# Approximate values from a learned model for real and hypothetical materials (not first-principles results)

Calculations on crystalline Hf₃TaN₄ deposited on amorphous HfSiO₄ with ML-r²SCAN (remark: a learned potential made the glass; this method failed a lab check) yield an effective work function of 4.91 eV.